ML-r²SCAN+rVV10 predicts that monoclinic C7H6AgN5 (space group P21/c, monoclinic) has an energy of formation of 0.11 eV/atom.

ML-r2SCAN gives Nb7Ni3Pd3 (space group I4/mcm) an energy of formation of -0.19 eV/atom.

ML-r2SCAN gives Cu3Ge3B2 (space group R-3m) an energy of formation of 0.21 eV/atom.

ML-HSE06 gives tetragonal GdSrAlSiN4 (space group I-4, tetragonal) an energy of formation of -1.28 eV/atom.